Neural-network predictions for possibly hypothetical materials (not first-principles results).

Within ML-DFT-r2SCAN, tetragonal CaPd6As2 (P4/mmm, #123) is found to have a bulk resistivity times mean free path along the axis where the product is largest of 16.8 ×10⁻¹⁶ Ω m².
Within ML-r2SCAN+rVV10, hexagonal Zr5CuSb3 (P63/mcm, #193) is found to have a bulk resistivity times mean free path along the axis where the product is largest of 37.0 ×10⁻¹⁶ Ω m².
Ti2FeNb8 (C2/m) was studied in ML-DFT-r2SCAN, where its bulk resistivity times mean free path along the axis where the product is largest equals 14.0 ×10⁻¹⁶ Ω m².
Within ML-DFT-r2SCAN, Sc7Nb6Fe14Sn7C5 (Pmmm) is found to have a bulk resistivity times mean free path along the axis where the product is largest of 70 ×10⁻¹⁶ Ω m².